ML estimates.

Calculations on B11H8Cl2CuN2O in No. 2 with ML-r2SCAN+rVV10 shifted to the HSE06 gap yield a limiting efficiency of a 0.5-micrometre-thick solar cell based on the direct absorption spectrum of 0.2 %.
With ML-r2SCAN, we obtain for Ag2Mg2Cr in No. 139 an interband ε_2 at 2 eV of 17.3.